Calculated results with some random noise added

{"compound": "α-Al2O3", "system": "F_O-H_i complex", "method": "approximate HSE06", "transition level above valence band (0/-2) [eV]": 7.57}
{"compound": "monoclinic ZrO2", "space_group": "P21/c", "system": "C_O-La_Zr pair", "method": "approximate HSE06", "position of the +3/0 level above the VBM [eV]": 2.55}
{"compound": "HfO2", "space_group": "Pca21", "system": "1NN complex of the C-on-O substitution with C occupying one O site", "method": "approximate HSE06", "remark": "a level of C_O–C_O may be missing", "0/-1 level relative to the VBM [eV]": 3.8}
{"compound": "wurtzite GaN", "system": "S_N-V_N complex", "method": "approximate HSE06", "remark": "S_N–v_N(+4) may not be converged; at or just beyond a band edge in HSE06", "position of the +4/+2 level above the VBM [eV]": -0.34}